Calculated results with some random noise added

Task: estimate the approximate HSE06 result for a Se_Si substitution beside Ge replacing a Si atom in diamond cubic Si (Fd-3m).
Answer: fixed-charge binding energy (q = +1) 0.24 eV

Q: What does approximate HSE06 give for substitutional B on the Si site immediately neighbouring N occupying one C site in 4H-SiC?
A: The binding energy when E_F lies at mid-gap is 0.81 eV.

Task: estimate the approximate HSE06 result for a complex of F on the O site and an extra, interstitial O atom in HfO2 (Pca21) (remark: the host may rearrange around F_O–O_i(+2)).
Answer: binding energy of the pair in charge state +2 -0.17 eV

Q: What does approximate HSE06 give for interstitial hydrogen beside hafnium on the aluminum site in α-Al2O3?
A: The pair binding energy (Hf_Al(0) + H_i(-1) → Hf_Al–H_i(-1)) is 1.34 eV.

Task: estimate the approximate HSE06 result for Be on Al's site next to S on N's site in wurtzite AlN.
Answer: binding energy (positive if they attract) (Fermi level at the conduction band's bottom) 1.57 eV

Task: estimate the approximate HSE06 result for Ti on the Ga sublattice next to the Si_Ga substitutional defect in β-Ga2O3 (C2/m).
Answer: equilibrium binding energy at the host's own trapped hole's level -0.22 eV

Task: estimate the approximate HSE06 result for a complex of substitutional F on the O sublattice and N in place of one O atom in α-quartz SiO2 (remark: F_O–N_O(0) has rearranged away from the named sites; the host may rearrange around F_O(0)).
Answer: charge-neutral pair binding energy 5.39 eV

Q: What does approximate HSE06 give for a vacancy of O next to a vacancy of O in hexagonal La2O3?
A: The binding energy (attraction positive) for v_O(+1) + v_O(+1) → v_O–v_O(+2) is -0.23 eV.

Task: estimate the approximate HSE06 result for the first-neighbour pair formed by an interstitial H atom and Se on the S sublattice in 2H-MoS2 (P63/mmc).
Answer: binding energy (positive if they attract) (Fermi level at the valence band's top) 0.21 eV

Q: What does approximate HSE06 give for Al replacing a Hf atom next to Y on the Hf site in HfZrO4 (Pc) (an ordered alloy)?
A: The pair binding energy at total charge -2 is 0.15 eV.

Task: estimate the approximate HSE06 result for the Al_B-C_B pair in bulk hexagonal BN (remark: some electrons of Al_B–C_B(-2) may be the host's own; the host may rearrange around Al_B–C_B(-2); some electrons of Al_B(-2) may be the host's own).
Answer: binding energy when E_F lies at the conduction band's bottom 0.23 eV

Task: estimate the approximate HSE06 result for the N interstitial immediately neighbouring substitutional As on the N site in wurtzite GaN (remark: As_N–N_i(+3) has rearranged away from the named sites).
Answer: complex binding energy for total charge +3 1.76 eV

Task: estimate the approximate HSE06 result for the Al_Sc substitutional defect in the first coordination shell of Al at a site normally held by Sc in cubic Sc2O3.
Answer: binding energy with pair and constituents neutral -0.49 eV

Task: estimate the approximate HSE06 result for F on the O site next to a Mg_In substitution in bixbyite In2O3.
Answer: binding energy (positive if they attract) (F_O(+1) + Mg_In(0) → F_O–Mg_In(+1)) 0.13 eV